Calculated results with some random noise added

Formula & Space group & System & Functional & Remark & Result \\
\hline
monoclinic HfO$_{2}$ & P2$_{1}$/c, monoclinic & interstitial Be (Be$_\text{i}$) diffusion, 2+ charge state & approximate HSE06 & - & migration energy (E$_{m}$) parallel to [0 0 1] 0.33 eV \\
alpha-Al2O3 & R-3c & Ca on Al's site next to Zn on Al's site & approximate HSE06 & - & complex binding energy ((Ca$_\text{Al}$-Zn$_\text{Al}$)[2−] formed from Ca$_\text{Al}$[1−] + Zn$_\text{Al}$[1−], > 0 is attractive) -0.83 eV \\
β-Ga$_{2}$O$_{3}$ & C2/m, monoclinic & interstitial P (P$_\text{i}$) diffusion, 5+ charge state & approximate r2SCAN & In r2SCAN a form with the displaced host atom further from the guest, or the host further rearranged, lies up to 0.2 eV below the lowest compact form & migration energy (E$_{m}$) parallel to [0 1 0] 2.85 eV \\
4H-SiC & P63mc & B on C's site next to Ga on Si's site & approximate HSE06 & - & complex binding energy ((B$_\text{C}$-Ga$_\text{Si}$)[2−] formed from B$_\text{C}$[1−] + Ga$_\text{Si}$[1−], > 0 is attractive) -0.72 eV \\
monoclinic ZrO$_{2}$ & - & C-for-O substitution complexed with a Si-for-Zr substitution & approximate HSE06 & - & charge-state transition level (2+/2−) referenced to the VBM 3.33 eV \\